Please note that all values here are machine-learned estimates of the indicated method's results, not actual calculations or measurements. Some random noise has been added.

In the case of the fluorine–niobium complex (F_i–Nb_i) in Ge (germanium), the E_bind for neutral defects (energy released on pairing) from ML-estimated HSE06 hybrid DFT is about 1.2 eV.
Here the trap binding energy (last interstitial only, all species neutral, positive if trapped) for a monovacancy with one Be substituted in its first shell in α-Ge with an extra Hf atom between lattice sites attached is given by ML-estimated HSE06 hybrid DFT as 2.9 eV.
The E_b (positive if bound) for neutral defects obtained with ML-estimated HSE06 hybrid DFT for Na on Si's site next to interstitial Cr in zinc-blende SiGe (F-43m, an ordered alloy) is 2.7 eV.
Result for the defect in diamond cubic silicon (Fd-3m) made by adding the Cu_i defect to the vacancy-centred B3V cluster, ML-estimated HSE06 hybrid DFT level, trap binding energy (last interstitial only, all species neutral, positive if trapped): about 2.9 eV.
The incremental binding energy (separate cluster and interstitial minus the combined complex, all neutral) obtained with ML-estimated HSE06 hybrid DFT for the defect in diamond cubic Si (Fd-3m) made by adding interstitial Ta to the vacancy-centred P2V cluster is 2.8 eV.
